formula	method	density [g cm⁻³]
a-Si–As–Se–S (14 at.% Si, 35 at.% As, 31 at.% Se and 20 at.% S)	an ML model of a learned potential	3.33
a-Ga–Ge–Te–Se (10 at.% Ga, 13 at.% Ge, 54 at.% Te and 23 at.% Se)	an ML model of a learned potential	5.10
a-Ge–As–S (39 at.% Ge, 7 at.% As and 54 at.% S)	an ML model of a learned potential	3.30
amorphous Si56La37Ti7 oxide	an ML model of a learned potential	3.99
amorphous Mg55Ge45 oxide	an ML model of a learned potential	3.45
amorphous gallium yttrium tantalum oxide (Y/(Ga+Y+Ta) = 0.08, Ta/(Ga+Y+Ta) = 0.07)	an ML model of a learned potential	4.69
a-Ge–As–Sb–Te–Se (8 at.% Ge, 9 at.% As, 12 at.% Sb, 13 at.% Te and 58 at.% Se)	an ML model of a learned potential	4.68
a-Si-Y-O-N (cation ratio Si:Y = 55:45, N/(N+O) = 0.37)	an ML model of a learned potential	4.00
a-LaSiTaYOx (La:Si:Ta:Y = 49:23:19:9)	an ML model of a learned potential	5.80
a-Ge–Si–As–Te–Se (13 at.% Ge, 11 at.% Si, 40 at.% As, 31 at.% Te and 5 at.% Se)	an ML model of a learned potential	4.70
amorphous As63Ta34Mg3 oxide	an ML model of a learned potential	4.79
a-SiMgAlOx (Si:Mg:Al = 41:32:27)	an ML model of a learned potential	2.61
amorphous As32Sb9Se59	an ML model of a learned potential	4.45
a-SiAlTiOx (Si:Al:Ti = 71:25:4)	an ML model of a learned potential	2.29
a-Si-Ta-O-N (cation ratio Si:Ta = 73:27, N/(N+O) = 0.07)	an ML model of a learned potential	3.59
amorphous Si54Ta34Al12 oxynitride with 10% N	an ML model of a learned potential	4.07
a-TaSiAlOx (Ta:Si:Al = 48:32:20)	an ML model of a learned potential	4.63
a-Ge-Y-O-N (cation ratio Ge:Y = 76:24, N/(N+O) = 0.22)	an ML model of a learned potential	4.26
amorphous As26Ga74	an ML model of a learned potential	4.80
a-Ta-Si-Y-O-N (cation ratio Ta:Si:Y = 64:31:5, N/(N+O) = 0.06)	an ML model of a learned potential	5.47
a-Si-Mg-Sc-O-N (cation ratio Si:Mg:Sc = 80:16:4, N/(N+O) = 0.14)	an ML model of a learned potential	2.49
a-As–Sb–Te–Se (15 at.% As, 4 at.% Sb, 42 at.% Te and 39 at.% Se)	an ML model of a learned potential	5.08
a-Si-Y-Sr-Ti-O-N (cation ratio Si:Y:Sr:Ti = 31:31:31:7, N/(N+O) = 0.32)	an ML model of a learned potential	4.16
amorphous Ge45As55	an ML model of a learned potential	4.82
a-Ge–As–Te–Se (16 at.% Ge, 11 at.% As, 44 at.% Te and 29 at.% Se)	an ML model of a learned potential	4.85
a-Ga–Ge–Si–Te–Se (3 at.% Ga, 35 at.% Ge, 4 at.% Si, 11 at.% Te and 47 at.% Se)	an ML model of a learned potential	4.54
a-Ta-Si-O-N (cation ratio Ta:Si = 72:28, N/(N+O) = 0.23)	an ML model of a learned potential	5.92
amorphous silicon tantalum oxide (Ta/(Si+Ta) = 0.21)	an ML model of a learned potential	3.22
amorphous As29Sb39Se32	an ML model of a learned potential	5.32
a-Ge–Sb–Te–Se (14 at.% Ge, 24 at.% Sb, 7 at.% Te and 55 at.% Se)	an ML model of a learned potential	4.78
a-Si-La-O-N (cation ratio Si:La = 88:12, N/(N+O) = 0.38)	an ML model of a learned potential	3.17
a-LaAlSiOx (La:Al:Si = 59:28:13)	an ML model of a learned potential	5.04